| compound | symmetry | functional | result |
|---|---|---|---|
| CuMg14AlS16 | Pmmm | ML-DFT-r2SCAN | electronic permittivity 5.10 |
| Ga2GeO5 | C2/c, No. 15 | ML-DFT-r2SCAN | electronic permittivity by r2SCAN 3.87 |
| PdV3O9 | C2/c | ML-DFT-r2SCAN | electronic permittivity 6.43 |
| MgPtO2 | Pmn21, No. 31 | ML-DFT-r2SCAN | electronic permittivity by r2SCAN 6.82 |
| AlGeVO5 | Pnma | ML-DFT-HSE06 | electronic permittivity 3.38 |
| Mg4SiGe3As8 | I-4c2, No. 120 | ML-r²SCANh | electronic permittivity 9.2 |
| Pr2Fe2O3S2 | I4/mmm | ML-DFT-HSE06 | electronic permittivity 5.58 |
| Al17O21As3 | P1, No. 1 | ML-DFT-HSE06 | electronic permittivity 3.38 |
| MnInTiSe3 | P21/m, No. 11 | ML-DFT-r2SCAN | electronic permittivity 12.0 |
| NdCrGeO5 | C2, No. 5 | ML-DFT-HSE06 | electronic permittivity 4.03 |
| Ba3Nb2Sn3PbO15 | P-3m1 | ML-DFT-HSE06 | electronic permittivity 4.56 |
| alpha′-NaV2O5 | - | ML-DFT-HSE06 | electronic permittivity 4.23 |
| InAlSi2O6 | I41/a, No. 88 | ML-DFT-HSE06 | electronic permittivity 2.72 |
| Na2PAsSe4 | C2, No. 5 | ML-DFT-r2SCAN | electronic permittivity by r2SCAN 5.98 |
| CeNb3O7F5 | Pmc21 | ML-r²SCAN+U and HSE06 | electronic permittivity 3.87 |
| CsLiTe | P4/nmm, No. 129 | ML-DFT-r2SCAN | electronic permittivity by r2SCAN 4.24 |